A fitted model's guesses.

ML-r²SCAN+rVV10 gives lithium(110) on fluorite-type strontium fluoride (110) (remark: this method failed a lab check) a work of separation W_sep of 0.65 J m⁻².

ML-r2SCAN gives LiGeO₂ (Pccn) a shear modulus G of 37.0 GPa.